ML-r2SCAN meta-GGA gives Gd2Co2GaC (Immm) a maximum local moment m_max of 7.2 Bohr magnetons.